Sr2CaC6O6N6 [R-3], (0001) surface by ML-r2SCAN → E_vac − E_VBM 6.10 eV
monoclinic Na3Tm2InSe6 [C2/m], (110) surface plane by ML-r2SCAN+rVV10 (remark: 4f levels left out) → E_vac − E_VBM 5.23 eV
orthorhombic K2SnAs2 [Cmcm], (010) surface plane by ML-r2SCAN → E_vac − E_VBM 2.74 eV
orthorhombic Ni2Mn2Sc2O9 [Ama2], (010) surface plane by ML-r2SCAN+U → E_vac − E_VBM 6.03 eV
triclinic Ni3ZrO5 [P-1], (010) surface plane by ML-r2SCAN+U → E_vac − E_VBM 5.42 eV
ZrSn2O6 [P21/c], (11-2) surface by ML-r2SCAN → E_vac − E_VBM 7.34 eV
SrHf2Ta4N10 [Amm2], (015) surface by ML-r2SCAN+rVV10 → E_vac − E_VBM 4.86 eV
orthorhombic NaCoO2 [Pnnm], (100) surface plane by ML-r2SCAN → E_vac − E_VBM 3.01 eV